Surrogate-model predictions

At the ML-r2SCAN+rVV10 level, Pmmn RuB2(100) on R-3m RbTmO2(10-14) (remark: this method failed a lab check: work of separation) shows an ideal work of separation (W_sep) of 1.13 J/m^2.

According to ML-r2SCAN+rVV10, I-42m Cu2CdSnTe4(001) on P42/mnm TiO2(110) has an ideal work of separation (W_sep) of 0.38 J/m^2.